Surrogate-model predictions

- zinc-blende GaAs (space group F-43m), Ga on As's site next to Re on Ga's site: surrogate HSE06 E_bind for EF at the VBM (> 0 is attractive) 0.84 eV
- diamond (carbon), pair made of a substitutional H dopant and the vacancy: estimated HSE06 E_bind for H_C^-1 + V_C^+2 + h⁺ ⇌ (H_C–V_C)^+2 (> 0 is attractive) 4.45 eV
- 4H-silicon carbide, pair made of Ni replacing C and O replacing C: surrogate HSE06 E_bind for neutral defects (> 0 is attractive) 2.47 eV
- monoclinic zirconium dioxide, pair made of Nb replacing Zr and W replacing Zr: estimated HSE06 E_bind for Nb_Zr^-1 + W_Zr^0 ⇌ (Nb_Zr–W_Zr)^-1 (> 0 is attractive) 0.1 eV